Estimated by a model fitted to DFT

[ML-HSE06] diamond-cubic C, interstitial Zn (Znᵢ) diffusion, q = 0: migration barrier = 1.71 eV
[ML-predicted r2SCAN] SiC [F-43m], vanadium migration by the interstitial mechanism, 3C, charge 0: migration barrier = 2.48 eV
[ML-r2SCAN] CaF2 [Fm-3m], Br migration by the interstitial mechanism, fluorite-type, charge -1: migration barrier = 0.73 eV
[ML-r2SCAN] YF3 [Pnma], As migration by the interstitial mechanism, orthorhombic, charge -1: migration barrier = 0.71 eV
[estimated HSE06] diamond-cubic Ge, vacancy-mediated Si diffusion on the Ge sublattice, q = +1: migration barrier = 1.21 eV
[ML-estimated HSE06] wurtzite AlN, interstitial Fe (Feᵢ) diffusion, q = +1: migration barrier = 1.29 eV
[ML-r2SCAN] TiC [Fm-3m], I migration by the vacancy mechanism, rock-salt, on C's site, paired with a vacancy of C: migration barrier = 4.85 eV
[ML-predicted r2SCAN] monoclinic HfO₂, vacancy-mediated Be diffusion on the Hf sublattice, q = -6: migration barrier = 1.88 eV
[estimated r2SCAN] wurtzite GaN, interstitial Mn (Mnᵢ) diffusion, q = +1: migration barrier = 1.02 eV
[ML-HSE06] Sc2O3 [Ia-3], Sr migration by the interstitial mechanism, bixbyite, charge +2: migration barrier = 1.87 eV
[ML-predicted HSE06] bixbyite In₂O₃, interstitial Ni (Niᵢ) diffusion, q = 0: migration barrier = 0.99 eV
[surrogate r2SCAN] SrTiO3 [I4/mcm], As migration by the vacancy mechanism, tetragonal, on O's site, paired with a vacancy of O, charge +1: migration barrier = 1.39 eV